Surrogate-model predictions

crystal & method & remark & separation work [J/m^2] \\
\hline
Pm-3m YZn(111) on R3m MoS2(0001) & estimated r²SCAN+rVV10 & this method failed a lab check: work of separation & 1.44 \\
I4/mcm Zr$_{2}$Ni(211) covered by P6$_{3}$/mmc Ta$_{2}$AlC(0001) & estimated r²SCAN+rVV10 & - & 4.6 \\
I4$_{1}$/a ZrGeO$_{4}$(112) covered by Pm$\bar{3}$m HfRu(110) & estimated r²SCAN+rVV10 & this method failed a lab check: work of separation & 3.43 \\
Im-3m Cs(110) on P4/mmm TaRu(101) & estimated r²SCAN+rVV10 & - & 0.87 \\